Machine-learning estimates, not calculations

compound & symmetry & case & functional & migration barrier [eV] \\
\hline
silicon & - & V_Si-mediated Ba_Si diffusion, q = -4 & ML-r2SCAN & 2.59 \\
GeO2 & P42/mnm & W migration by the interstitial mechanism, rutile, charge 0 & ML-HSE06 & 1.7 \\
3C-silicon carbide & - & diffusion of interstitial In, q = +1 & ML-predicted r2SCAN & 2.33 \\
tetragonal zirconium dioxide & - & V_O-mediated Cl_O diffusion, q = +3 & surrogate HSE06 & 1.42 \\